Estimates, from a fitted model

Columns: ML-estimated volume modulus [gigapascals]; ML-estimated thermal conductivity [W/(cm K)]
Ba3MnTePtO9, 120 0.0203